Surrogate-model predictions for possibly hypothetical materials

Fm-3m Mg2Si(111) on R-3m Bi2Te2Se(0001) was studied in ML-r2SCAN+rVV10 with HSE06 band edges, where its VBM of Mg2Si relative to Bi2Te2Se equals 1.04 eV.

Within ML-r2SCAN+rVV10 with HSE06 band edges, CuGaS2(103) on AlNbO4(001) is found to have a VBM of CuGaS2 relative to AlNbO4 of 3.10 eV.

Within ML-r2SCAN+rVV10 with HSE06 band edges, Cs2HgO2(101) on TiO2(110) (P42/mnm) is found to have a VBM of Cs2HgO2 relative to TiO2 of 2.28 eV.

Within ML-r2SCAN+rVV10 with HSE06 band edges, KCuO2(110) on MgS(100) is found to have a VBM of KCuO2 relative to MgS of -1.22 eV.

Within ML-r2SCAN+rVV10 with HSE06 band edges, P-3m1 ThCu2P2(0001) on Fm-3m LiF(100) is found to have a VBM of ThCu2P2 relative to LiF of 5.13 eV.

PbSe(100) on CaPtF6(12-32), lattice match 2 was studied in ML-r2SCAN+rVV10 with HSE06 band edges, where its VBM of PbSe relative to CaPtF6 equals 3.84 eV.

rhombohedral BaTiO3(11-20) on CuGaTe2(110) was studied in ML-r2SCAN+rVV10 with HSE06 band edges, where its VBM of BaTiO3 relative to CuGaTe2 equals -3.35 eV.

Within ML-r2SCAN+rVV10 with HSE06 band edges, CaMg2As2(0001) on SrO(100) is found to have a VBM of CaMg2As2 relative to SrO of 2.87 eV.

Within ML-r2SCAN+rVV10 with HSE06 band edges, P-3m1 SrMg2N2(0001) on I4122 CdAs2(100) is found to have a VBM of SrMg2N2 relative to CdAs2 of -0.34 eV.

Cmc21 Si2N2O(110) on C2/c BiVO4(010) was studied in ML-r2SCAN+rVV10 with HSE06 band edges, where its VBM of Si2N2O relative to BiVO4 equals 0.27 eV.

InGaAs2(112) [zincblende (110)] on cubic CdS(110), lattice match 2 was studied in ML-r2SCAN+rVV10 with HSE06 band edges, where its VBM of InGaAs2 relative to CdS equals 1.54 eV.

Within ML-r2SCAN+rVV10 with HSE06 band edges, P21/m HfSe3(001) on Pm-3m LaAlO3(100) is found to have a VBM of HfSe3 relative to LaAlO3 of 0.73 eV.

Within ML-r2SCAN+rVV10 with HSE06 band edges, MgMoN2(0001) on SrSiO3(11-1) is found to have a VBM of MgMoN2 relative to SrSiO3 of 5.43 eV.

ZnTe(110) on Se(10-10) was studied in ML-r2SCAN+rVV10 with HSE06 band edges, where its VBM of ZnTe relative to Se equals 0.35 eV.

HfS2(0001) on BAs(100) was studied in ML-r2SCAN+rVV10 with HSE06 band edges, where its VBM of HfS2 relative to BAs equals -1.15 eV.

Cu2CdSiTe4(001) on cubic CdS(100) was studied in ML-r2SCAN+rVV10 with HSE06 band edges, where its VBM of Cu2CdSiTe4 relative to CdS equals 0.91 eV.

Within ML-r2SCAN+rVV10 with HSE06 band edges, LiZnP(110) on Si(110), lattice match 2 is found to have a VBM of LiZnP relative to Si of -0.30 eV.

Within ML-r2SCAN+rVV10 with HSE06 band edges, Fm-3m GeTe(100) on P63/mmc K3P(10-10) is found to have a VBM of GeTe relative to K3P of 0.27 eV.

I4/mmm Ba2PbO4(001) on P3121 Te(10-10) was studied in ML-r2SCAN+rVV10 with HSE06 band edges, where its VBM of Ba2PbO4 relative to Te equals -2.09 eV.

CuAlS2(110) on RuSe2(100) was studied in ML-r2SCAN+rVV10 with HSE06 band edges, where its VBM of CuAlS2 relative to RuSe2 equals 0.08 eV.

Within ML-r2SCAN+rVV10 with HSE06 band edges, PbF4(001) on KCl(110), lattice match 2 is found to have a VBM of PbF4 relative to KCl of -3.20 eV.

AlPO4(10-10) on AgInSe2(101) was studied in ML-r2SCAN+rVV10 with HSE06 band edges, where its VBM of AlPO4 relative to AgInSe2 equals -4.92 eV.

Within ML-r2SCAN+rVV10 with HSE06 band edges, HfS2(0001) on Ba2ZnO3(001) is found to have a VBM of HfS2 relative to Ba2ZnO3 of -0.30 eV.

ThOSe(001) on RbO(011) was studied in ML-r2SCAN+rVV10 with HSE06 band edges, where its VBM of ThOSe relative to RbO equals -0.81 eV.